These calculated values have been blurred a little, so none is exact.

Approximate DFT-HSE06 binding energy E_b (positive means attraction) for neutral defects for a pair made of a zinc-for-aluminum substitution and a silicon-for-aluminum substitution in 2H-AlN: 5.41 eV.
With the approximate DFT-r2SCAN functional, the ΔE for solute transfer (bulk GaAs → bulk In₀.₂₅Ga₀.₇₅As) for the copper interstitial at the interface between In₀.₂₅Ga₀.₇₅As and the GaAs(001) substrate (1.56·10¹⁴ at./cm²) works out to -0.28 eV.
The approximate r2SCAN+rVV10 number for the ideal work of separation of Fm-3m NdSb(100) on I-4 BPO4(100) (remark: this method failed a lab check: work of separation) is 0.51 J/m2.
In the approximate DFT-r2SCAN description of the interface between crystalline ZrAlC₂ and a-HfO₂ (remark: a learned potential made the glass), the unrelaxed work of separation is 3.2 J/m2.
The change in the band offsets of Si₀.₅Ge₀.₅ relative to Ge that approximate DFT-r2SCAN assigns to the O interstitial at the interface between Si₀.₅Ge₀.₅ and the Ge(001) substrate (0.78·10¹⁴ at./cm²) (remark: the alloy is an ordered stand-in) is 0.0 eV.
Approximate r2SCAN+rVV10 with HSE06 band edges puts the CBO (top layer − the bottom layer) for a BiTeBr/In2Se3-tet heterobilayer at -1.39 eV.
